Machine-learning estimates, not calculations

ML-predicted r2SCAN+rVV10 predicts that PtTe2 (0001)/ZrSi2 (010) has an ideal work of separation of 1.79 J/m². ML-predicted r2SCAN+rVV10 gives P63/mmc Os(0001) on F-43m ZnTe(110) (remark: this method failed a lab check: work of separation) an ideal work of separation of 1.84 J/m². ML-predicted r2SCAN+rVV10 predicts that I4/mmm MoSi2(001) on F-43m CdTe(111)B (remark: this method failed a lab check: work of separation) has an ideal work of separation of 0.77 J/m². ML-predicted r2SCAN+rVV10 predicts that P63mc ZnO(10-10) on Fm-3m Ar(100) has an ideal work of separation of 0.17 J/m². ML-predicted r2SCAN+rVV10 gives Fd-3m YPt2(110) on Pm-3m RuAl(100) an ideal work of separation of 3.78 J/m². ML-predicted r2SCAN+rVV10 gives CuAu3 (100)/MgAu (100) an ideal work of separation of 2.72 J/m². ML-predicted r2SCAN+rVV10 predicts that SrNb2O6 (011)/RbN3 (100) has an ideal work of separation of 0.65 J/m². ML-predicted r2SCAN+rVV10 gives Ti5Te4 (110)/Ta2C (01-11) an ideal work of separation of 1.81 J/m². ML-predicted r2SCAN+rVV10 gives Zr3Te (101)/CrSb (10-10) an ideal work of separation of 2.24 J/m². ML-predicted r2SCAN+rVV10 predicts that NbO (100)/Rh (100) has an ideal work of separation of 5.34 J/m². ML-predicted r2SCAN+rVV10 predicts that R-3m HgIn(10-14) on Pm-3m NbO(100) has an ideal work of separation of 2.25 J/m². ML-predicted r2SCAN+rVV10 predicts that NdCd (100)/Hf (0001) has an ideal work of separation of 2.71 J/m². ML-predicted r2SCAN+rVV10 gives La2Si2O7 (011)/Si3Ge (110) [diamond structure (100)] an ideal work of separation of 1.35 J/m². ML-predicted r2SCAN+rVV10 predicts that TaP (101)/ZrSiO4 (100) (remark: this method failed a lab check: work of separation) has an ideal work of separation of 1.5 J/m². ML-predicted r2SCAN+rVV10 predicts that AlTi4N3 (0001)/CaH2 (011) (remark: this method failed a lab check: work of separation) has an ideal work of separation of 2.14 J/m². ML-predicted r2SCAN+rVV10 predicts that trigonal SiO2 (10-10)/RuAs2 (010) has an ideal work of separation of 1.77 J/m². ML-predicted r2SCAN+rVV10 predicts that hexagonal Co (0001)/Co2B (101) has an ideal work of separation of 4.07 J/m². ML-predicted r2SCAN+rVV10 predicts that Sr (10-10)/ZrNi3 (10-10) has an ideal work of separation of 2.31 J/m². ML-predicted r2SCAN+rVV10 gives LaBi (100)/PdS (001) (remark: this method failed a lab check: work of separation) an ideal work of separation of 1.74 J/m². ML-predicted r2SCAN+rVV10 predicts that Na2S (110)/Th3Sb4 (110) has an ideal work of separation of 0.85 J/m². ML-predicted r2SCAN+rVV10 gives HfW2 (110)/TiSi2 (021) (Cmcm) an ideal work of separation of 4.76 J/m². ML-predicted r2SCAN+rVV10 gives LaCu2 (0001)/V2AlC (0001) an ideal work of separation of 3.72 J/m². ML-predicted r2SCAN+rVV10 gives a Cu3Au (111) coating on Ti-terminated Ti2SnC (0001) (remark: this method has passed no lab check, and failed one on pairs that react) an ideal work of separation of 4.14 J/m². ML-predicted r2SCAN+rVV10 predicts that P6/mmm YB2(10-10) on P21/m TaS3(10-1) has an ideal work of separation of 2.75 J/m². ML-predicted r2SCAN+rVV10 gives Sb2S3 (101)/PtO2 (100) an ideal work of separation of 1.22 J/m². ML-predicted r2SCAN+rVV10 gives Rh (110)/BaSnO3 (100) (remark: this method failed a lab check: work of separation) an ideal work of separation of 2.15 J/m². ML-predicted r2SCAN+rVV10 gives a W (110) coating on TiAl-terminated Ti3AlC (111) (remark: this method has passed no lab check, and failed one on pairs that react) an ideal work of separation of 5.55 J/m². ML-predicted r2SCAN+rVV10 predicts that Pm-3m NbO(100) on I4/mcm CsN3(112) (remark: this method failed a lab check: work of separation) has an ideal work of separation of 1.18 J/m². ML-predicted r2SCAN+rVV10 predicts that Fm-3m Co(100) on P4132 Mo3Al2C(100) has an ideal work of separation of 4.52 J/m². ML-predicted r2SCAN+rVV10 predicts that Co(0001) on Ta-ended Ta2N(10−11) (ε-Fe2N structure) (remark: this method has passed no lab check, and failed one on pairs that react) has an ideal work of separation of 4.65 J/m². ML-predicted r2SCAN+rVV10 predicts that Pm-3m LuMg(100) on R-3m BaTiF6(10-10) (remark: this method failed a lab check: work of separation) has an ideal work of separation of 1.73 J/m². ML-predicted r2SCAN+rVV10 gives Co2B (110)/La2O2Te (101) (remark: this method failed a lab check: work of separation) an ideal work of separation of 1.37 J/m².